Estimated by a model fitted to DFT

4H-SiC (space group P6_3mc, hexagonal), bismuth–nitrogen defect pair (BiC–NC) by estimated HSE (remark: shallow levels aren't counted) -> (+2/0) level relative to the valence band maximum 2.14 eV
m-HfO2, complex of oxygen-site carbon and interstitial vanadium by surrogate HSE (remark: shallow levels aren't counted) -> (+3/+1) level relative to the valence band maximum 2.26 eV
m-ZrO2, arsenic–carbon defect pair (As_Zr–C_i) by estimated HSE (remark: shallow levels aren't counted) -> (-3/-4) level relative to the valence band maximum 5.14 eV
alpha-Al2O3 (space group R-3c), La on Al's site next to Sn on Al's site by ML-estimated HSE (remark: shallow levels aren't counted) -> (+1/-1) level relative to the valence band maximum 5.76 eV